# Learned estimates of DFT results for known or invented materials

Y4MgNiSi2 (I4/mcm, No. 140) by ML-r²SCAN -> largest atomic moment 0.142 μB
YBiSe3 (P2_1/m, No. 11), magnesium dopant on an yttrium site (MgY), under the most favorable growth conditions for the defect by ML-r2SCAN+rVV10 with HSE06 band edges (remark: further charges may be stable) -> formation energy with Fermi level at valence band top (charge +1) 1.22 eV
Ho2C2Te (C2/c, No. 15) by ML-r²SCAN -> density 8.02 g/cm³
Sc5PdMg2 (Pbam, No. 55) by ML-r²SCAN -> resistivity times mean free path 25.4 ×10⁻¹⁶ Ω m²
BaYZn10 (I4/mcm, No. 140) by ML-r²SCAN -> interband ε2 (1.5 eV) 28.4
ordered BaMgTe0.5Se1.5 (C2, No. 5) by ML-r2SCAN+SOC -> conduction spin splitting 0.0 meV
BaMgAu5Co2 (P4/mmm, No. 123) by ML-r²SCAN -> plasmonic quality −ε1/ε2 at 633 nm 0.32
VB(010) [Cmcm] on top of PbSe(100) [Fm-3m] by ML-r2SCAN+rVV10 with HSE06 band edges (remark: this method failed a lab check) -> hole barrier 0.47 eV
CaSnGe2O6 (Cmcm, No. 63) by ML-r²SCAN -> electron polaron mass 1.26 m_e
Sc4SbSn3 (Cmmm) by ML-r²SCAN -> hydrostatic bulk modulus 71 GPa
Co7SnSb2Te2 (I4/mmm) by ML-r²SCAN -> reflectance (650 nm) 61.1 %
Sr2HfBeN6 (I-42d, No. 122) by ML-r²SCAN -> hole mass (along c) 2.02 m_e
Ba4Ga2Bi7SbH2O28 (P-1) by ML-r2SCAN shifted to the HSE06 gap -> birefringence at long wavelengths 0.070
K2LiBi (P21/c) by ML-r²SCAN -> hole density of states mass 5.0 m_e
Y5TiMn4Zn9Ga2 (P4/mmm, No. 123) by ML-r²SCAN -> mean sound speed 2.93 km/s
Tl2SnP2S6 (P-3, No. 147) by ML-r2SCAN and r2SCAN+rVV10 -> ionic permittivity 10.8